Values estimated by a neural network:

When tetragonal BaLaCo2N2 (space group No. 134) is calculated with ML-DFT (r2SCAN), the energetic preference for ferromagnetism over the lowest-lying alternative ordering is -36 meV per magnetic atom.
When orthorhombic BiCoS2Cl (space group No. 62) (at 300 kelvin) is calculated with ML-DFT (r2SCAN), the ω at 50% κ_ph accumulation is 36.6 cm-1.
When tetragonal Bi2Cu2InO4Se2 (space group No. 139) is calculated with ML-r²SCAN+rVV10, the volume-normalized absorption cross section of a small nanosphere in water (700–1350 nm) is 5.98 μm²/μm³.
We ran ML-r²SCAN+rVV10 on triclinic C22H26Br2S2Te2 (space group No. 2) and found that its C66 is 6.2 GPa.
We ran ML-DFT (r2SCAN) on tetragonal Y2Ni4GaSn3 (space group No. 115) and found that its interband ε_2 at 5 eV is 8.15.
We ran ML-DFT (r2SCAN) on tetragonal Ta2Rh3IrGa2 (space group No. 115) and found that its magnetic moment per atom is 0.102 μ_B/atom.
We ran ML-r²SCAN shifted to the HSE06 gap on monoclinic La2GaRhO6 (space group No. 14) and found that its direct absorption onset at α = 10 μm⁻¹ is 3.85 eV.
We ran ML-DFT (r2SCAN) on tetragonal Ag4Zn4In (space group No. 139) and found that its spectral reflectance R(λ) at 450 nm is 76.5 %.
We ran ML-DFT (r2SCAN) on monoclinic Cu4Sc3Cr2V3O16 (space group No. 4) and found that its energetic preference for ferromagnetism over the lowest-lying alternative ordering is -13 meV per magnetic atom.
We ran ML-DFT (r2SCAN) on tetragonal Fe2WO4 (space group No. 139) and found that its crystallographic density D_x is 7.42 g/cc.
When Cs4SrGe3Se9 (space group R3) is calculated with ML-r²SCAN and r²SCAN+rVV10, the reflectance in the transparent region below the gap is 0.130.
When monoclinic Ca3Zn6Sb3I3Br2Cl4 (space group No. 12) is calculated with ML-r²SCAN+rVV10, the energy separation to the next conduction band is 0.35 eV.